Machine-learning estimates, not calculations

Q: What does ML-predicted r2SCAN+rVV10 give for Al(001)/polar orthorhombic hafnia-type HfO2(210) (remark: this method failed a lab check: a work of adhesion's change between two substrates)?
A: The work of separation is 1.31 J m⁻².

Q: What does ML-predicted r2SCAN+rVV10 give for P42/mnm FeF2(110) on C2/m CuNbO3(110)?
A: The work of separation is 1.26 J m⁻².